Machine-learning estimates, not calculations

With ML-estimated r2SCAN+rVV10, we obtain for YP(100) [Fm-3m] on Li2O(111) [Fm-3m] (remark: this method failed a lab check: work of separation) a work per unit area to separate the interface into two free surfaces of 0.5 J/m2.
With ML-estimated r2SCAN+rVV10, we obtain for YZn(100) [Pm-3m] on NdSb(100) [Fm-3m] a work per unit area to separate the interface into two free surfaces of 1.6 J/m2.
With ML-estimated r2SCAN+rVV10, we obtain for Co2Si(101) [Pnma] on ScSi(010) [Cmcm] a work per unit area to separate the interface into two free surfaces of 3.4 J/m2.
Calculations on the MgB-terminated MgB2(10−14)–Ce(001) interface with ML-estimated r2SCAN+rVV10 (remark: this method has passed no lab check, and failed one on pairs that react) yield a reversible work per unit area to separate the interface into two free surfaces of 3 J/m2.